| Compound | Space group | System | Theory | Trap depth of the deepest defect level, relative to the nearest band edge [eV] |
|---|---|---|---|---|
| SrIn2P2 | R-3m | interstitial Ag | ML-r²SCAN, against HSE06's band edges | 0.197 |
| MgAl3ON3 | No. 1 | Pt on the Al site (Pt_Al) | ML-r²SCAN, against HSE06's band edges | 2.01 |